Estimates, from a fitted model

# ML-estimated Debye temperature [K]; ML-estimated enthalpy of formation from the elements [eV/atom]; ML-estimated temperature of fusion [kelvins]; ML-estimated mean atomic volume [Å^3]; ML-estimated thermal conductivity [W/(cm K)]
NiSb3, 240 -0.17 950 23 0.21
PrPPt3, 220 -1.05 1700 17.7 0.11
KTeAu0.25Pt0.75, 150 -0.65 1000 29 0.019
CaCo1.86As1.98O0.02, 280 -0.64 1400 16.4 0.16
HoCrGe, 290 -0.60 1800 19.2 0.039
ordered CdTe0.5S0.5, 180 -0.62 1300 29 0.029
Mn2.15Rh4.85Ir0.15B2, 350 -0.42 1600 12.2 0.12
Ti0.9V0.1, 330 -0.01 1600 17.2 0.11
Sr3CdSnO6, 380 -2.55 2000 14.7 0.017
cubic Nb0.68Zr0.32 (Im-3m), 210 -0.05 2100 19.8 0.18
Ba0.3K0.7SbO3, 480 -2.06 1600 14.4 0.031
TaSiO2, 480 -2.15 1900 11.7 0.23
In1.01Sc0.495Ni0.198Cu0.297, 290 -0.44 1200 19.4 0.28
LiPdAs, 240 -0.59 1100 15.5 0.14
La2CdSi4Ag3Rh4, 310 -0.67 1600 17.6 0.17
LaGaPd4, 260 -0.78 1500 17.7 0.19
Si0.05Be0.95, 1200 -0.04 1700 8.5 0.79
YAg3Si2, 310 -0.32 1400 18.2 0.16
Mn3Sn2S2, 260 -0.51 1100 18.5 0.040
ZrHf2Sn3NiAs4, 280 -0.68 1400 19.8 0.09
Si2Pb, 260 0.21 840 25 0.10
orthorhombic TbGa4 (Imma), 290 -0.47 1000 19.0 0.21
CeSi2Ni2C, 430 -0.64 1700 14.1 0.15
tetragonal LaPt3S (P4/nmm), 220 -1.08 1800 19.2 0.18